Estimates from a network trained on simulations for known or invented materials (not simulated directly):

When Ce2Mn3Ge5 [#72] is calculated with ML-r2SCAN, the predicted Eg is 0.00 eV.
We ran ML-r2SCAN on Zr8NiCu3 [#123] and found that its predicted Eg is 0.00 eV.
When C12H9NO3 [P-1] is calculated with ML-r2SCAN+rVV10, the predicted Eg is 2.35 eV.
We ran ML-r2SCAN+rVV10 on C3O2S2F4 [P21/c] and found that its predicted Eg is 3.76 eV.